Machine-learning estimates, not calculations

TiH2(101)/RbHoS2(0001) stack
functional: ML-predicted r2SCAN+rVV10
remark: this method failed a lab check: work of separation
work of separation: 0.21 J/m²

Ni3P(110)/HfS3(001) stack
functional: ML-predicted r2SCAN+rVV10
remark: this method failed a lab check: work of separation
work of separation: 0.84 J/m²

Sn(101)/Ca2SnO4(010) stack
functional: ML-predicted r2SCAN+rVV10
remark: this method failed a lab check: work of separation
work of separation: 1.26 J/m²

P6/mmm TaB2(10-11) on Fd-3m YRh2(110)
functional: ML-predicted r2SCAN+rVV10
work of separation: 3.66 J/m²

β-NaFeO2-type MgSiN2(100) covered by Sr(111)
functional: ML-predicted r2SCAN+rVV10
remark: this method failed its lab check
work of separation: 1.64 J/m²

P6322 Ni3N(0001) on Fm-3m Co(111)
functional: ML-predicted r2SCAN+rVV10
work of separation: 4.33 J/m²

NdB6(111)/SiSe2(100) stack
functional: ML-predicted r2SCAN+rVV10
remark: this method failed a lab check: work of separation
work of separation: 0.31 J/m²

ScGe(111)/hexagonal La(0001) stack
functional: ML-predicted r2SCAN+rVV10
work of separation: 2.02 J/m²

MgAl2C2(10-11)/Na4OI2(001) stack
functional: ML-predicted r2SCAN+rVV10
work of separation: 0.24 J/m²

P6/mmm LaCu2(10-11) on I-43d Cu15Si4(110)
functional: ML-predicted r2SCAN+rVV10
work of separation: 2.68 J/m²

Hf2Si(001)/YPt3(100) stack
functional: ML-predicted r2SCAN+rVV10
work of separation: 6.14 J/m²

P4/mmm FeNi(001) on F-43m GaAs(100)
functional: ML-predicted r2SCAN+rVV10
remark: this method failed a lab check: work of separation
work of separation: 2.47 J/m²